CsSF5 [Pnma] by ML-DD-r2SCANH with spin-orbit coupling => estimated VBM–CBM gap 9.68 eV
LiAgZn4Al2O8 [P-1] by ML-DD-RSH-CAM with spin-orbit coupling => estimated VBM–CBM gap 4.29 eV
Ca3UN4 [I4/mmm] by ML-HSE06 => estimated VBM–CBM gap 2.58 eV
CdInGaTe4 [I-4, no. 82] by ML-HSE06 => estimated VBM–CBM gap 1.79 eV
Ni4CoPdSe8 [F-43m, no. 216] by ML-HSE06 => estimated VBM–CBM gap 0.00 eV
CsK2Ag3As2 [R-3m, no. 166] by ML-HSE06 => estimated VBM–CBM gap 1.70 eV
BaCaRu2Si2 [P4mm, no. 99] by ML-HSE06 => estimated VBM–CBM gap 0.00 eV
V3C4NF28 [Cm, no. 8] by ML-HSE06 => estimated VBM–CBM gap 4.19 eV